Machine-learning estimates, not calculations

wurtzite AlN in P63mc, Ga on Al's site next to Mn on Al's site by estimated DFT-HSE06 -> E_bind (EF at the VBM, energy cost of separating the pair) -0.01 eV
cubic CeO₂, nickel-for-cerium substitution adjacent to an iodine-for-oxygen substitution by ML-estimated DFT-HSE06 (remark: shallow levels aren't counted) -> (2-/-) double acceptor level above the valence band 3.19 eV
monoclinic Ga₂O₃, scandium-for-gallium substitution adjacent to a niobium-for-gallium substitution by ML-DFT-HSE06 (remark: shallow levels aren't counted) -> (0/+) donor level above the valence band 3.58 eV
bcc Nb, diffusion of niobium-site gallium via niobium vacancies by ML-DFT-r2SCAN -> migration barrier 0.98 eV
tungstenite (WS₂) in #194, tantalum-for-tungsten substitution adjacent to a rhenium-for-tungsten substitution by ML-predicted DFT-HSE06 -> E_bind (Re_W⁺ + Ta_W⁻ ⇌ (Re_W-Ta_W)⁰, energy cost of separating the pair) 0.43 eV
bixbyite Sc₂O₃, antimony hopping between interstitial positions, 3+ charge state by estimated DFT-r2SCAN -> migration barrier 1.88 eV
tetragonal ZrO₂, titanium hopping between interstitial positions, 4+ charge state by ML-estimated DFT-HSE06 -> migration barrier 2.61 eV
cubic In₂O₃, nitrogen interstitial defect adjacent to a zinc-for-indium substitution by estimated DFT-HSE06 -> E_bind (neutral defects, energy cost of separating the pair) 2.3 eV
2H-WSe2 in P63/mmc, Br on Se's site next to interstitial Ni by ML-estimated DFT-HSE06 -> E_bind (Br_Se⁺ + Niᵢ⁺ ⇌ (Br_Se-Niᵢ)²⁺, energy cost of separating the pair) -0.56 eV
monoclinic HfO₂ in #14, tungsten-for-hafnium substitution adjacent to a hafnium antisite on the oxygen site by ML-DFT-HSE06 (remark: shallow levels aren't counted) -> (+/2+) double donor level below the conduction band 2.15 eV
rutile GeO₂, hydrogen interstitial defect adjacent to a sodium-for-germanium substitution by ML-estimated DFT-HSE06 (remark: shallow levels aren't counted) -> (0/+) donor level above the valence band 0.48 eV
diamond-cubic C, oxygen hopping between interstitial positions, neutral charge state by surrogate DFT-r2SCAN -> migration barrier 3.19 eV
4H-SiC, copper hopping between interstitial positions, 2+ charge state by ML-estimated DFT-r2SCAN -> migration barrier 1.77 eV
corundum (Al₂O₃), magnesium-for-aluminum substitution adjacent to a lithium-for-aluminum substitution by ML-estimated DFT-HSE06 -> E_bind (Li_Al⁺ + Mg_Al⁺ ⇌ (Li_Al-Mg_Al)²⁺, energy cost of separating the pair) 0.56 eV
sinoite (Si₂N₂O), zirconium-for-silicon substitution adjacent to a gallium-for-nitrogen substitution by estimated DFT-HSE06 -> E_bind (EF at the VBM, energy cost of separating the pair) 1.86 eV
β-Si₃N₄ in #176, cadmium-for-silicon substitution adjacent to a barium-for-silicon substitution by ML-DFT-HSE06 -> E_bind (Ba_Si⁰ + Cd_Si²⁻ ⇌ (Ba_Si-Cd_Si)²⁻, energy cost of separating the pair) 0.88 eV
Si-I, gallium at a substitutional site adjacent to chlorine at a substitutional site by estimated DFT-HSE06 (remark: shallow levels aren't counted) -> (+/2+) double donor level above the valence band 0.65 eV
zinc-blende GaSb, magnesium-for-gallium substitution adjacent to an indium-for-gallium substitution by ML-predicted DFT-HSE06 -> E_bind (EF at midgap, energy cost of separating the pair) -0.02 eV
wurtzite GaN, diffusion of gallium-site tungsten via gallium vacancies, neutral charge state by surrogate DFT-r2SCAN -> migration barrier 2.78 eV
Y2O3 in Ia-3, B migration by the interstitial mechanism, bixbyite, charge +3 by estimated DFT-r2SCAN -> migration barrier 2.06 eV
ordered zinc-blende SiGe, phosphorus hopping between interstitial positions, 3+ charge state by ML-predicted DFT-r2SCAN -> migration barrier 1.09 eV
A-La₂O₃, chromium interstitial defect adjacent to the lanthanum vacancy by estimated DFT-HSE06 (remark: shallow levels aren't counted) -> (3-/2-) triple acceptor level above the valence band 4.46 eV
rutile TiO₂, diffusion of titanium-site zinc via titanium vacancies, 6- charge state by ML-estimated DFT-HSE06 -> migration barrier 1.57 eV
InGaZnO4 in P2/m, Si on In's site next to Sn on Ga's site, an ordered alloy by ML-estimated DFT-HSE06 -> E_bind (neutral defects, energy cost of separating the pair) -0.22 eV
tetragonal SrTiO₃, rhenium hopping between interstitial positions, 5+ charge state by ML-DFT-r2SCAN -> migration barrier 2.82 eV
HfSiO4 in I41/amd, S migration by the interstitial mechanism, zircon-type, charge 0 by ML-DFT-r2SCAN -> migration barrier 0.51 eV
rock-salt MgO, magnesium vacancy adjacent to a chlorine-for-oxygen substitution by estimated DFT-HSE06 -> E_bind (Cl_O⁺ + V_Mg⁰ ⇌ (Cl_O-V_Mg)⁺, energy cost of separating the pair) 1.82 eV
zinc-blende GaAs in F-43m, Mg on Ga's site next to Sr on Ga's site by ML-DFT-HSE06 -> E_bind (EF at the VBM, energy cost of separating the pair) 0.38 eV
zinc-blende CdTe, manganese hopping between interstitial positions, 3+ charge state by estimated DFT-r2SCAN -> migration barrier 0.73 eV
2H-MoS2 in P63/mmc, N on S's site next to a vacancy of Mo by surrogate DFT-HSE06 -> E_bind (N_S⁻ + V_Mo⁻ ⇌ (N_S-V_Mo)²⁻, energy cost of separating the pair) -0.14 eV
α-quartz SiO₂, chromium interstitial defect adjacent to the silicon vacancy by ML-DFT-HSE06 (remark: shallow levels aren't counted) -> (2-/-) double acceptor level above the valence band 5.01 eV
alpha-SnO in #129, sulfur-for-oxygen substitution adjacent to a lithium-for-tin substitution by ML-predicted DFT-HSE06 -> E_bind (Li_Sn⁻ + S_O⁰ + 2 h⁺ ⇌ (Li_Sn-S_O)⁺, energy cost of separating the pair) 0.81 eV